Task: estimate the ML-r2SCAN meta-GGA result for Pd$_{3}$AgSb$_{8}$ (space group R$\bar{3}$).
Answer: unscreened plasma energy of free electrons 3.40 eV

Q: What does ML-r2SCAN meta-GGA give for DyLu$_{3}$Pt$_{2}$O$_{8}$ (space group R3m)?
A: The Debye temperature is 288 K.

Q: What does ML-r2SCAN meta-GGA give for K$_{2}$ZnZrSe$_{3}$S (space group Pm)?
A: The Debye temperature is 248 K.

Q: What does ML-r2SCAN meta-GGA give for Ca$_{6}$In$_{2}$Rh (space group Fm$\bar{3}$m)?
A: The colour CIELAB (L*) is 81.2.

Q: What does ML-r2SCAN meta-GGA give for Hf$_{4}$RuIr$_{3}$ (space group I4/mmm)?
A: The longitudinal sound speed is 4.28 km/s.

Task: estimate the ML-r2SCAN meta-GGA result for SrV$_{2}$GeO$_{8}$ (space group P$\bar{3}$) (at 300 K).
Answer: lattice thermal conductivity (c) 1.29 W/(m K)

Q: What does ML-r2SCAN meta-GGA give for Bi2IrZr4 (space group P4/mmm, tetragonal)?
A: The interband ε2 (5 eV) is 12.1.

Q: What does ML-r2SCAN meta-GGA give for Y6Mg4In3B8 (space group P-6m2)?
A: The resistivity times mean free path is 21.9 ×10⁻¹⁶ Ω m².